compound & space group & case & theory & work function φ [eV] \\
\hline
Sr3Ga6Ni27Ge6Pt2 & Cmcm & (221) surface & ML-DFT-r2SCAN & 4.1 \\
cubic TaCo₂Cu(100) surface & Fm3̄m, No. 225 & - & ML-DFT-r2SCAN & 4.4 \\
monoclinic GeTeSe(100) surface & P2₁/m, No. 11 & - & ML-r²SCAN+rVV10 & 4.9 \\
monoclinic Mn₃AuIn₃(010) surface & C2/m, No. 12 & - & ML-DFT-r2SCAN & 4.3 \\
cubic MgSi₂(100) surface & Fm3̄m, No. 225 & - & ML-DFT-r2SCAN & 4.1 \\
hexagonal HfTaB₂(213̄0) surface & P6₃/mmc, No. 194 & - & ML-DFT-PBEsol & 4.0 \\
Ac9Hf3Bi3RhS12 & Immm & (001) surface & ML-DFT-r2SCAN & 2.7 \\
monoclinic RhBa₃Cu₅Ag(112̄) surface & P2₁/m, No. 11 & - & ML-DFT-r2SCAN & 2.7 \\